Formula & Symmetry & Method & Transverse elastic wave velocity vt [km/s] \\
\hline
ZrMn4Ga8 & I4/mmm & ML-r2SCAN & 2.78 \\
tetragonal CuAu₂GeS₄ & No. 82 & ML-r2SCAN & 1.76 \\